These calculated values have been blurred a little, so none is exact.

[approximate DFT-HSE06] The E_b (neutral defects, isolated defects minus complex) for a pair made of H at an interstitial site and vanadium at the Si position in 4H-SiC (P63mc) is 1.95 eV.
As for the vacancy–Zn complex (V_Ga–Zn_Ga) in GaN (remark: Zn_Ga–v_Ga can rearrange into a lower defect), the (3-/2-) triple acceptor level above the valence band with approximate DFT-HSE06 comes out at 2.25 eV.
When the N–vacancy pair moving on the Se sublattice in ZnSe (q = +1) is treated with approximate DFT-HSE06, the highest solute-jump saddle-point energy E_sp is about 2.66 eV.
Next is C on O's site next to Mg on Hf's site in HfZrO4 (Pc, an ordered alloy), where approximate DFT-HSE06 puts the metastable (3-/2-) triple acceptor level below the conduction band at 1.75 eV.
The impurity energy on the Ge sublattice in the first atomic plane of Si0.75Ge0.25, referenced to the principal interfacial site that approximate DFT-r2SCAN assigns to substitutional Sb on Ge or Si sites at the Si0.75Ge0.25/Si(110) interface (1.19×10¹⁴ cm⁻²) (remark: the alloy is an ordered stand-in) is about 0.01 eV.
[approximate r2SCAN (VASP, relaxed)] The ΔΦ_Bn for B_i in the a-Ti0.50(Si,Ge)0.50 layer of a contact to Si0.5Ge0.5 (site 3, coordination 3 Ti + 4 Ge + 1 Si, sample 16) is 0.1 eV.
Applied to the N–F complex (N_O–F_O) in theta-Al2O3 (C2/m), approximate PBE0 gives the (2-/0) transition level above the valence band as about 7.3 eV.
Using approximate r2SCAN+rVV10 with HSE06 band edges, we find that the electron barrier height for an Os(0001) coating on ZrO2(111) (baddeleyite structure) is 1.52 eV.
At the approximate r2SCAN+rVV10 with HSE06 band edges level, the barrier height for electrons going from CdZnTe2 to GeSe for Pnma GeSe(001) on P-4m2 CdZnTe2(100) [zincblende (110)] is -0.24 eV.
